Surrogate-model predictions

Q: What does ML-predicted r2SCAN+rVV10 give for FeNi(001)/SrMoO4(001) (remark: this method failed a lab check: work of separation)?
A: The work of separation W_sep is 1.57 J/m².

Q: What does ML-predicted r2SCAN+rVV10 give for Au(110)/Zr3AlN(021)?
A: The work of separation W_sep is 3.68 J/m².

Task: estimate the ML-predicted r2SCAN+rVV10 result for I4/mcm W5Si3(110) on P42/mnm MoO2(101).
Answer: work of separation W_sep 2.95 J/m²

Task: estimate the ML-predicted r2SCAN+rVV10 result for Fm-3m ZrN(100) on Cmcm TaB(111).
Answer: work of separation W_sep 2.89 J/m²

Task: estimate the ML-predicted r2SCAN+rVV10 result for Ni2In3(01-11)/CuSe2(101).
Answer: work of separation W_sep 1.28 J/m²

Q: What does ML-predicted r2SCAN+rVV10 give for LuMg(111)/Li2S(111) (remark: this method failed a lab check: work of separation)?
A: The work of separation W_sep is 0.99 J/m².

Task: estimate the ML-predicted r2SCAN+rVV10 result for 4H SiC(10-10) on Pmn21 Cu2ZnSiS4(110).
Answer: work of separation W_sep 1.71 J/m²

Q: What does ML-predicted r2SCAN+rVV10 give for Ni(001) on SnO2-ended BaSnO3(001) (cubic perovskite structure) (remark: this method failed a lab check: a work of adhesion's change between two substrates)?
A: The work of separation W_sep is 2.27 J/m².

Task: estimate the ML-predicted r2SCAN+rVV10 result for SrTl(100)/Ba2CaWO6(110) (remark: this method failed a lab check: work of separation).
Answer: work of separation W_sep 1.98 J/m²

Q: What does ML-predicted r2SCAN+rVV10 give for Pnma PtSi(100) on P4/mmm FePd(101)?
A: The work of separation W_sep is 3.24 J/m².

Q: What does ML-predicted r2SCAN+rVV10 give for TiB2(10-11)/Ti2C(110)?
A: The work of separation W_sep is 4.42 J/m².

Q: What does ML-predicted r2SCAN+rVV10 give for LuPd(111)/β-Co(100)?
A: The work of separation W_sep is 3.04 J/m².

Q: What does ML-predicted r2SCAN+rVV10 give for NiGe(001)/InTe(100)?
A: The work of separation W_sep is 1.02 J/m².

Q: What does ML-predicted r2SCAN+rVV10 give for TiAl3(112)/Ni3C(11-23)?
A: The work of separation W_sep is 4.28 J/m².

Task: estimate the ML-predicted r2SCAN+rVV10 result for SmRh(110)/BaBiO3(10-1) (remark: this method failed a lab check: work of separation).
Answer: work of separation W_sep 3.4 J/m²

Q: What does ML-predicted r2SCAN+rVV10 give for CoSi(100)/TiO2(110) [P4_2/mnm] (remark: this method failed a lab check: work of separation)?
A: The work of separation W_sep is 1.21 J/m².

Q: What does ML-predicted r2SCAN+rVV10 give for YPo(100)/SrY2O4(100) (remark: this method failed a lab check: work of separation)?
A: The work of separation W_sep is 0.66 J/m².

Task: estimate the ML-predicted r2SCAN+rVV10 result for ThIr5(0001)/NbRh3(111).
Answer: work of separation W_sep 5.39 J/m²

Q: What does ML-predicted r2SCAN+rVV10 give for CoSn2(101)/NaBr(100) (remark: this method failed a lab check: work of separation)?
A: The work of separation W_sep is 0.25 J/m².

Q: What does ML-predicted r2SCAN+rVV10 give for R-3 Y6WO12(10-11) on R-3m RbSmS2(0001)?
A: The work of separation W_sep is 0.43 J/m².

Task: estimate the ML-predicted r2SCAN+rVV10 result for CdUO4(010)/SiO2(001) [I-42d].
Answer: work of separation W_sep 1.91 J/m²

Q: What does ML-predicted r2SCAN+rVV10 give for Pm-3m TmAu(110) on P63mc PbI2(0001) (remark: this method failed a lab check: work of separation)?
A: The work of separation W_sep is 0.73 J/m².

Q: What does ML-predicted r2SCAN+rVV10 give for body-centered cubic W(111)/TiW(111) [bcc (111)]?
A: The work of separation W_sep is 7.99 J/m².

Task: estimate the ML-predicted r2SCAN+rVV10 result for Fe4N(111)/Cu(111).
Answer: work of separation W_sep 3.61 J/m²